{"formula": "Fm-3m MgO(100) on Cmc21 Si2N2O(110)", "xc": "ML-r2SCAN+rVV10 with HSE06 band edges", "valence band lineup (film measured from the substrate) [eV]": -0.94}
{"formula": "SnCu2K2O4", "sg": "C2/c", "xc": "ML-r2SCAN meta-GGA", "remark": "without LO-TO splitting", "highest-frequency Γ mode without LO–TO splitting [cm-1]": 709}
{"formula": "amorphous zinc tantalum hafnium oxide (Ta/(Zn+Ta+Hf) = 0.42, Hf/(Zn+Ta+Hf) = 0.05)", "xc": "ML-r2SCAN meta-GGA", "remark": "a learned potential made the glass", "total dielectric constant (electronic + ionic)": 16.9}
{"formula": "In0.25Ga0.75Sb/In0.8125Al0.1875As on In0.125Al0.875Sb(001)", "xc": "ML-HSE06 + spin-orbit coupling", "remark": "this method failed a lab check", "valence band lineup (first layer measured from the second layer) [eV]": 0.53}